# Estimates from a network trained on simulations (not calculations)

[ML-HSE] monoclinic TeSO6 (C2/m): birefringence magnitude = 0.39
[ML-r2SCAN and HSE06] rhombohedral YGaF6 (R-3): birefringence magnitude = 0.01
[ML-HSE] BeSnP2 (Pna21): birefringence magnitude = 0.10
[ML-HSE] Sr3Sn9O16 (P1): birefringence magnitude = 0.11
[ML-r²SCAN] NaBa2ClO6 (Fm-3m): birefringence magnitude = 0.00
[ML-HSE] Ca3Hg3Te2O12 (Cc): birefringence magnitude = 0.08
[ML-r2SCAN and PBEsol+U] HfCr2PdS6 (R3): birefringence magnitude = 0.15
[ML-HSE] monoclinic Ba3Mn2V4O14F2 (C2/m): birefringence magnitude = 0.08
[ML-HSE] orthorhombic CdBaTi2O6 (Cmcm): birefringence magnitude = 0.06
[ML-HSE] triclinic CuSF6 (P-1): birefringence magnitude = 0.11
[ML-r2SCAN, of the electrons alone, at long wavelengths] Sr3CaS4 (Pm-3m): birefringence magnitude = 0.00
[ML-HSE] triclinic C38H36 (P-1): birefringence magnitude = 0.37
[ML-HSE] tetragonal Sr5Au2O8 (I4/mmm): birefringence magnitude = 0.20
[ML-HSE] triclinic La2Zr2Cu4SbRhO17 (P-1): birefringence magnitude = 0.42
[ML-HSE] orthorhombic Cd5Br4Cl6 (Ibam): birefringence magnitude = 0.07
[ML-r2SCANh, of the electrons alone, at long wavelengths] LaIn2Sb2AsSe9 (I-4): birefringence magnitude = 0.13
[ML-HSE] triclinic AgFeOS (P-1): birefringence magnitude = 0.28
[ML-HSE] trigonal Ba3La2TeO9 (P-3c1): birefringence magnitude = 0.02
[ML-HSE] triclinic EuInO3 (P-1): birefringence magnitude = 0.06
[ML-HSE] orthorhombic Zn(SO2)2(AsF6)2 (Fdd2): birefringence magnitude = 0.04
[ML-r²SCAN] rhombohedral Ca3TiO3 (R3): birefringence magnitude = 0.37
[ML-HSE] monoclinic MgIn2Zr2S6 (C2/m): birefringence magnitude = 0.28
[ML-HSE] monoclinic Bi3TeAsO6 (C2): birefringence magnitude = 0.15
[ML-r2SCAN+U+rVV10 and HSE06] CsMnF3 (Pm-3m): birefringence magnitude = 0.00
[ML-r²SCAN] tetragonal RbNaNdTaO5 (P4/nmm): birefringence magnitude = 0.04
[ML-HSE] SrSi3N2O4 (Amm2): birefringence magnitude = 0.03
[ML-r2SCAN0, of the electrons alone, at long wavelengths] orthorhombic Rb3Sc(BO3)2 (Pnnm): birefringence magnitude = 0.05
[ML-r2SCAN, of the electrons alone, at long wavelengths] monoclinic Na2Li12HfAs6 (Cm): birefringence magnitude = 0.13
[ML-HSE] SrC4O4 (I41/amd): birefringence magnitude = 0.26
[ML-r2SCAN and r2SCAN+rVV10] tetragonal InBiSb2Se6 (P4/nmm): birefringence magnitude = 0.79
[ML-r2SCAN, of the electrons alone, at long wavelengths] tetragonal CsCd2AlSe4 (I-42m): birefringence magnitude = 0.09
[ML-r²SCAN] triclinic Nd5AsPIO10 (P-1): birefringence magnitude = 0.08